Machine-learning estimates, not calculations

{"compound": "Sr(001)/ZnO(11−20) (wurtzite type)", "method": "estimated r²SCAN+rVV10", "remark": "this method failed a lab check: a work of adhesion's change between two substrates", "work of separation W_sep [J m⁻²]": 1.5}